Estimated by a model fitted to DFT

α-quartz SiO2 [P3221], F_O-K_i pair by ML-predicted HSE06 => complex binding energy, F_O(-1) + K_i(-1) → F_O–K_i(-2) 0 eV